Properties predicted by machine learning for known or invented materials (not calculations):

compound, symmetry, case, method, remark, result
hexagonal In8W7Se22, P-6, missing In atom, ML-HSE, further charges may be stable, transition level above valence band (0/-1) 0.2 eV
1L-α-In2Se3 (octahedral In down)/ZrSiS, -, -, ML-r2SCAN+rVV10 with HSE06 band edges, this method failed a lab check, electron barrier -0.2 eV
monoclinic FeTeO3, C2/m, -, ML-HSE06+D3, -, predicted band gap 2.7 eV
Sr3ScP3, P213, "(100) surface, from the bulk band edges", ML-HSE, -, ionization potential 3.8 eV